A fitted model's guesses for known or invented materials (not calculations)

With ML-r2SCAN meta-GGA, we obtain for SeIrAs [F-43m, No. 216] (at 300 K) a median speed of heat-carrying phonons of 2.6 km s⁻¹.